Approximate values from a learned model for materials that may not exist (not simulated directly).

Formula & Symmetry & Theory & Remark & Result \\
\hline
Zr$_6$O$_{11}$ (zirconium oxide) & Pmm2, no. 25 & ML-DFT-r2SCAN & without LO-TO splitting & top zone-centre optical mode 691 cm^-1 \\
orthorhombic ScAlN$_2$(010) [wurtzite (10-10)]/pyrite-type platinum diarsenide (110) interface, lattice match 2 & - & ML-r2SCAN+rVV10 with HSE06 band edges & - & valence-band offset (film minus the substrate) -1.6 eV \\